According to ML-r2SCAN+rVV10 with HSE06 band edges, P63/mmc Cr2AlC(0001) on Pnma Sr3SiO(010) (remark: this method failed a lab check) has an E_c − E_F at the interface of 0.9 eV.
According to ML-r2SCAN+rVV10 with HSE06 band edges, Bi (0001)/MgAl2O4 (111), coincidence cell 2 (remark: this method failed a lab check) has an E_c − E_F at the interface of 4.0 eV.
According to ML-r2SCAN+rVV10 with HSE06 band edges, Hf3Si2 (110)/KMgH3 (100) (remark: this method failed a lab check) has an E_c − E_F at the interface of 0.8 eV.
At the ML-r2SCAN+rVV10 with HSE06 band edges level, hexagonal NbN (10-10)/Fe2O3 (0001) (remark: this method failed a lab check) shows an E_c − E_F at the interface of 2.1 eV.
According to ML-r2SCAN+rVV10 with HSE06 band edges, P6422 TaSi2(10-10) on Fm-3m PbSe(110) (remark: this method failed a lab check) has an E_c − E_F at the interface of -0.3 eV.
At the ML-r2SCAN+rVV10 with HSE06 band edges level, Pb (110)/SrCN2 (01-12) (remark: this method failed a lab check) shows an E_c − E_F at the interface of 2.2 eV.
At the ML-r2SCAN+rVV10 with HSE06 band edges level, Fm-3m PtIn2(111) on P3221 SiO2(10-11), fit 2 (remark: this method failed a lab check) shows an E_c − E_F at the interface of 3.7 eV.
At the ML-r2SCAN+rVV10 with HSE06 band edges level, ZrNi3 (10-11)/BaNiF6 (11-20) (remark: this method failed a lab check) shows an E_c − E_F at the interface of 0.4 eV.
According to ML-r2SCAN+rVV10 with HSE06 band edges, NbP (101)/AgInS2 (101) (remark: this method failed a lab check) has an E_c − E_F at the interface of 0.2 eV.
At the ML-r2SCAN+rVV10 with HSE06 band edges level, Pd (111)/TlBiTe2 (10-14) (remark: this method failed a lab check) shows an E_c − E_F at the interface of -0.2 eV.
According to ML-r2SCAN+rVV10 with HSE06 band edges, Hf (10-11)/PbF2 (111), coincidence cell 2 (remark: this method failed a lab check) has an E_c − E_F at the interface of 1.8 eV.
At the ML-r2SCAN+rVV10 with HSE06 band edges level, Ag (111)/SrTiO3 (100) (remark: this method failed a lab check) shows an E_c − E_F at the interface of 0.2 eV.
According to ML-r2SCAN+rVV10 with HSE06 band edges, I41md TaP(001) on P63/mmc MoS2(0001) (remark: this method failed a lab check) has an E_c − E_F at the interface of 0.6 eV.
At the ML-r2SCAN+rVV10 with HSE06 band edges level, TaSe3 (001)/rhombohedral CuAlO2 (01-12) (remark: this method failed a lab check) shows an E_c − E_F at the interface of 2.5 eV.
According to ML-r2SCAN+rVV10 with HSE06 band edges, LaH2 (110)/RbNdO2 (10-14) (remark: this method failed a lab check; 4f levels left out) has an E_c − E_F at the interface of 0.8 eV.
At the ML-r2SCAN+rVV10 with HSE06 band edges level, NbAs (001)/ZnCN2 (110) (remark: this method failed a lab check) shows an E_c − E_F at the interface of 2.3 eV.